Machine-learning estimates, not calculations

P6/mmm NbB2(0001) on Fd-3m Pd13Te3(111) | estimated r2SCAN+rVV10 | work of separation: 4.34 J/m²